Neural-network predictions

At the ML-r²SCAN level, V24Si6IrRh (P-1) shows a magnetisation μ$_{0M}$ of 0.034 T.
At the ML-r²SCAN level, tetragonal V$_{14}$Bi$_{7}$MoS$_{32}$ (I4/mmm, tetragonal) shows a magnetisation μ$_{0M}$ of 0.165 T.
According to ML-r²SCAN, orthorhombic UCuGe (Pnma, orthorhombic) has a magnetisation μ$_{0M}$ of 0.141 T.
At the ML-r²SCAN level, orthorhombic ReFeGd$_{2}$ (Pmma, orthorhombic) shows a magnetisation μ$_{0M}$ of 1.356 T.
According to ML-r²SCAN, Ni4Fe2TiSi (P-4m2) has a magnetisation μ$_{0M}$ of 0.808 T.
At the ML-r²SCAN level, orthorhombic Nb$_{2}$MnFeSi$_{2}$ (Pmc2$_{1}$, orthorhombic) shows a magnetisation μ$_{0M}$ of 0.001 T.
At the ML-r²SCAN level, Ni4B3SnO12 (R3) shows a magnetisation μ$_{0M}$ of 0.253 T.
According to ML-r²SCAN, orthorhombic CaCoC$_{2}$ (Amm2, orthorhombic) has a magnetisation μ$_{0M}$ of 0.005 T.
At the ML-r²SCAN+rVV10 level, monoclinic LiGa$_{2}$CuP$_{4}$Pt$_{3}$ (Pm, monoclinic) shows a magnetisation μ$_{0M}$ of 0.016 T.
At the ML-r²SCAN level, tetragonal Zr$_{6}$CuPt (I4/mmm, tetragonal) shows a magnetisation μ$_{0M}$ of 0.029 T.
According to ML-r²SCAN+U, monoclinic Ca$_{2}$CoNpO$_{6}$ (P2$_{1}$/c, monoclinic) has a magnetisation μ$_{0M}$ of 0.279 T.
According to ML-r²SCAN, cubic ScZrMnFe (F-43m, cubic) has a magnetisation μ$_{0M}$ of 0.695 T.
According to ML-r²SCAN, monoclinic Ti$_{3}$V$_{3}$Ir$_{2}$ (P2$_{1}$/m, monoclinic) has a magnetisation μ$_{0M}$ of 0.015 T.
According to ML-r²SCAN+U, tetragonal CdNi$_{2}$O$_{4}$ (I4$_{1}$/amd, tetragonal) has a magnetisation μ$_{0M}$ of 0.242 T.
At the ML-r²SCAN+U level, rhombohedral Sr$_{3}$Ce$_{7}$Te$_{3}$O$_{18}$ (R32, rhombohedral) shows a magnetisation μ$_{0M}$ of 0.064 T.
At the ML-r²SCAN level, orthorhombic YCo$_{2}$Al$_{8}$ (Pbam, orthorhombic) shows a magnetisation μ$_{0M}$ of 0.028 T.